compound	method	remark	density [g/cm³]
amorphous Te₀.₆Sn₀.₄	ML-r2SCAN+rVV10	a learned potential made the glass	5.94
amorphous Si51Y36W13 oxide	ML-r2SCAN+rVV10	a learned potential made the glass	4.10